At the ML-r2SCAN level, the LiHgPb2(101) surface [P4mm] shows a work function of 3.8 eV. According to ML-r²SCAN+rVV10, the AgSn3Te4(11-1) surface [P2/c] has a work function of 4.7 eV. According to ML-r2SCAN, the (0001) surface of Sc14Hf15N30 [P-3m1] has a work function of 6.2 eV. At the ML-r2SCAN level, the MgTl2(102) surface [P4/nmm] shows a work function of 3.7 eV.